Estimates from a network trained on simulations for known or invented materials.

ML-r2SCAN and r2SCAN+rVV10 run on Sr3GeO (No. 74) finished: high-frequency relative permittivity = 12
ML-hybrid DFT (HSE06) run on La2Si2O7 (P21/c) finished: high-frequency relative permittivity = 3.1
ML-hybrid DFT (HSE06) run on HoBiO3 (No. 62) finished: high-frequency relative permittivity = 4.9
ML-hybrid DFT (HSE06) run on CuAs2O6 (C2/m) finished: high-frequency relative permittivity = 3.9
ML-r2SCAN+rVV10 and PBEsol run on Cs3Li2Pr3Au2Se10 (P63mc) finished: high-frequency relative permittivity = 7.6
ML-HSEsol run on Ca3HgTe8 (No. 148) finished: high-frequency relative permittivity = 9
ML-PBEsol+U run on Sc21Mn7Si2SnO47 (No. 4) finished: high-frequency relative permittivity = 5.2
ML-DFT (r2SCAN) run on Ca3MgO4 (No. 221) finished: ion-clamped dielectric constant (r²SCAN) = 3.5
ML-PBE0 run on Ca2Sb2O7 (C2/m) finished: high-frequency relative permittivity = 3.0
ML-r2SCAN+U and HSE06 run on KIO3 (No. 160) finished: high-frequency relative permittivity = 3.2
ML-DFT (r2SCAN) run on SrZr4(AsO4)6 (No. 38) finished: high-frequency relative permittivity = 3.0
ML-DFT (r2SCAN) run on KNa2UReO8 (No. 19) finished: high-frequency relative permittivity = 3.3
ML-DFT (r2SCAN) run on TbFe3F6 (No. 146) finished: ion-clamped dielectric constant (r²SCAN) = 3.5
ML-r2SCAN and r2SCAN+rVV10 run on AgMg2InTe4 (No. 9) finished: high-frequency relative permittivity = 6.7
ML-DFT (r2SCAN) run on GaSnON (Pca21) finished: ion-clamped dielectric constant (r²SCAN) = 5.6
ML-DFT (r2SCAN) run on CdMgS2 (No. 122) finished: high-frequency relative permittivity = 4.5